Estimates for ideal, clean interfaces

formula & method & remark & result \\
\hline
cubic Mo(100) deposited on cubic Yb(100) & surrogate r2SCAN+rVV10 & - & interface separation energy 2.35 J m-2 \\
hexagonal WSe$_{2}$(0001) deposited on hexagonal K$_{3}$As(0001) & surrogate r2SCAN+rVV10 & - & interface separation energy 0.42 J m-2 \\
cubic LaPd$_{3}$(100) deposited on orthorhombic BaCl$_{2}$(100) & surrogate r2SCAN+rVV10 & this method failed a lab check: work of separation & interface separation energy 0.6 J m-2 \\
cubic Rh$_{2}$P(100) deposited on tetragonal RbN$_{3}$(001) & surrogate r2SCAN+rVV10 & this method failed a lab check: work of separation & interface separation energy 1.22 J m-2 \\
P63/mmc AuSn(0001) on P63mc ZnO(0001)A & surrogate r2SCAN+rVV10 & this method failed a lab check: work of separation & interface separation energy 1.8 J m-2 \\
orthorhombic Ti$_{3}$B$_{4}$(001) deposited on cubic ZrRh$_{3}$(100) & surrogate r2SCAN+rVV10 & - & interface separation energy 5.1 J m-2 \\
tetragonal MnAl(001) deposited on tetragonal CuGaS$_{2}$(110) & surrogate r2SCAN+rVV10 & this method failed a lab check: work of separation & interface separation energy 1.85 J m-2 \\
cubic Al(111) deposited on cubic K$_{2}$PdCl$_{6}$(110) & surrogate r2SCAN+rVV10 & this method failed a lab check: work of separation & interface separation energy 1.25 J m-2 \\
Pmn21 Ag3AsS4(010) on R-3m RbLaO2(0001) & surrogate r2SCAN+rVV10 & - & interface separation energy 0.37 J m-2 \\
RuAl(110) on Ni$_{2}$Si(101) & surrogate r2SCAN+rVV10 & this method has passed no lab check, and failed one on pairs that react & work of interfacial separation per unit area 4.16 J m-2 \\
tetragonal Ca$_{4}$Bi$_{2}$O(001) deposited on cubic LiI(100) & surrogate r2SCAN+rVV10 & - & interface separation energy 0.31 J m-2 \\
NdBO3 (101) (Pnma) on top of Cs2PtCl6 (100) (Fm-3m) & surrogate r2SCAN+rVV10 & - & interface separation energy 0.32 J m-2 \\
tetragonal SrZnF$_{4}$(001) deposited on orthorhombic Ag$_{2}$O$_{3}$(010) & surrogate r2SCAN+rVV10 & - & interface separation energy 1.15 J m-2 \\
Fm-3m Ir(111) on Pa-3 RuTe2(111) & surrogate r2SCAN+rVV10 & this method failed a lab check: work of separation & interface separation energy 2.54 J m-2 \\
Pd(001) on PbWO$_{4}$(101) & surrogate r2SCAN+rVV10 & this method failed a lab check: a work of adhesion's change between two substrates & work of interfacial separation per unit area 0.91 J m-2 \\
hexagonal Ta$_{2}$AlC(0001) deposited on tetragonal MnPt(001) & surrogate r2SCAN+rVV10 & - & interface separation energy 4.65 J m-2 \\